# A fitted model's guesses for materials that may not exist

Compound, Space group, Case, Functional, Surface energy σ [J m⁻²]
LiScPb, F-43m, (210) surface, ML-DFT (r2SCAN), 0.94
Ba3V4Ag3, "Cmcm, orthorhombic", (010) facet, ML-DFT (r2SCAN), 0.36
Y3InMo2O12, "I4/mmm, tetragonal", (112) facet, ML-r2SCAN+rVV10, 0.91
LiScPt, "F-43m, cubic", (110) facet, ML-DFT (r2SCAN), 1.11
La12Ni21BiAs6, "P-3, trigonal", (10-10) facet, ML-DFT (r2SCAN), 1.06
Bi2Pt2S3, "R-3m, rhombohedral", (10-17) facet, ML-r2SCAN+rVV10, 0.58
HfGa6O11, P2/m, (001) surface, ML-DFT (r2SCAN), 0.84
Ba2Au2O5, "P-1, triclinic", (10-1) facet, ML-r2SCAN+U+rVV10, 0.77